tetragonal HfMoGa₅ (space group P4/mmm); ML-r2SCAN; sunlight absorbed by an opaque piece: 42.1 %
monoclinic PtP₂O₆ (space group C2); ML-r2SCAN and r2SCAN+rVV10; ionic permittivity: 1.66
orthorhombic ThZr₃Ni₂ (space group Fmm2); ML-r2SCAN; permittivity at 633 nm (ε2): 25.0
triclinic CaGa₂Si₄O₁₂ (space group P1); ML-r2SCAN+U shifted to the HSE06 gap; birefringence at 589 nm: 0.0238
orthorhombic Pb₈V₆O₁₉ (space group Amm2), neutral point defect v_O; ML-r2SCAN; change of the net moment by a vacancy: 0.270 μB
tetragonal Ho₅Zn₄Ga (space group P4/mmm); ML-r2SCAN; states at Fermi level: 0.83 per eV per atom
orthorhombic KCu₂H₃ (space group Cmcm); ML-r2SCAN; electron density of states mass: 1.03 m_e
monoclinic Sr₄Ni₃C₅ (space group C2/m); ML-r2SCAN; hydrostatic bulk modulus: 68 GPa
rhombohedral ZnNi₄F₁₀ (space group R3̄m); ML-r2SCAN; electron mass (along c): 4.5 m_e
monoclinic In₂RuI₈ (space group C2/m); ML-r2SCAN+rVV10; cohesive energy: 2.55 eV/atom
orthorhombic Pt₃Au₅ (space group Cmmm); ML-r2SCAN; interband ε2 (1.5 eV): 21.5
junction between Ga₀.₁₂₅In₀.₈₇₅As and Ga₀.₆₈₇₅In₀.₃₁₂₅Sb on a (001) In₀.₃₁₂₅Al₀.₆₈₇₅Sb substrate; ML-HSE06 with spin–orbit coupling; estimated second layer's gap: 0.250 eV